Neural-network predictions for materials that may not exist (not first-principles results)

compound  space group  case  functional  remark  result
Pnma bismuth trifluoride (100) with a P-3m1 BaMg2P2 (0001) overlayer  -  -  ML-r2SCAN+rVV10  this method failed a lab check  work of interfacial separation 1.25 J/m2
Al3 Pd1  Cmcm  (010) surface plane  ML-DFT (PBEsol)  -  surface energy σ 1.19 J/m2